Estimates for ideal, clean interfaces

MgPSe$_3$(0001)/Ag$_2$O(100)
functional: estimated r2SCAN+rVV10
work of separation (WoS): 0.68 J m-2

Fd-3m LaNi2(111) on R-3m Bi(0001)
functional: estimated r2SCAN+rVV10
work of separation (WoS): 1.49 J m-2

In(001)/PtSi(101)
functional: estimated r2SCAN+rVV10
work of separation (WoS): 1.95 J m-2

Ca(111) on CaWO4(001) (scheelite structure)
functional: estimated r2SCAN+rVV10
remark: this method failed a lab check: a work of adhesion's change between two substrates
interfacial cleavage energy: 1.27 J m-2

film of Rh(111) on SnO$_2$(101) (rutile structure)
functional: estimated r2SCAN+rVV10
remark: this method failed a lab check: a work of adhesion's change between two substrates
interfacial cleavage energy: 2.02 J m-2

R-3m PtCoO2(0001) on C2/m Sr2Ru3O10(100)
functional: estimated r2SCAN+rVV10
work of separation (WoS): 2.42 J m-2

Pbcn Mo2C(101) on P42/mnm Ti2N(110)
functional: estimated r2SCAN+rVV10
work of separation (WoS): 6.05 J m-2

V$_2$AlC(0001)/K$_3$As(0001)
functional: estimated r2SCAN+rVV10
remark: this method failed a lab check: work of separation
work of separation (WoS): 0.94 J m-2

CoSi$_2$(110)/CaSnF$_6$(01$\bar{1}$2)
functional: estimated r2SCAN+rVV10
remark: this method failed a lab check: work of separation
work of separation (WoS): 0.73 J m-2

Ba$_2$ZnBi$_2$(011)/GaGeTe(0001)
functional: estimated r2SCAN+rVV10
work of separation (WoS): 0.35 J m-2

I-42d AgInS2(110) on Fm-3m PbTe(110)
functional: estimated r2SCAN+rVV10
work of separation (WoS): 0.52 J m-2

CoPt(101)/Cu(111)
functional: estimated r2SCAN+rVV10
work of separation (WoS): 3.57 J m-2